Estimates, from a fitted model

Columns: ML-estimated bandgap [eV]; ML-estimated volume per atom [Å³/atom]; ML-estimated thermal conductivity λ [W/mK]
Ga0.9Al0.1FeO3 | 2.3 10.2 7.2
Zn0.63S0.55Ga0.37P0.45 | 2.6 20 9
Tl4ZrTe4 | 0.9 33 0.35
Cs1.6Tl0.4CuI2Br2 | 1.6 38 0.29
CrGeSbO6 | 3.0 10.3 10
TiSr2O3Br2 | 3.3 19.6 1.9
Cs2WO0.7Cl5.3 | 1.2 30 0.60
YCuSSe | 2.1 22 1.7
Pt2V2O9 | 1.6 12.2 9
TlIn5Ba4Se12 | 2.1 30 0.51
Zn0.27Cd2.73P2 [No. 137] | 0.78 23 2.3
CuBa2Sb2 | 0.52 34 1.2
SnGa2EuSe6 | 1.8 27 0.8
Al5Cd4RbTe12 | 2.2 33 0.79
Cs0.06Cu0.94Se2O5 | 2.8 14.3 2.3
Li6AsBrO5 | 5.5 11.8 2.5